Surrogate-model predictions

crystal  case  functional  migration barrier [eV]
zinc-blende gallium monophosphide  diffusion of gallium-site yttrium via gallium vacancies, 3- charge state  surrogate HSE06  2.35
tetragonal zirconium(IV) oxide  diffusion of zirconium-site boron via zirconium vacancies, 5- charge state  ML-estimated r2SCAN  2.52